Rough figures, taken from calculations and perturbed at random

| crystal | space group | case | method | result |
|---|---|---|---|---|
| BN | - | W atom at an interstitial site, q = +2, zinc-blende | approximate r2SCAN | migration barrier (in all three dimensions) 2.44 eV |
| Al2O3 | C2/m | interstitial Sb diffusion, θ-phase, charge -1 | approximate r2SCAN | migration enthalpy (along [0 1 0]) 0.42 eV |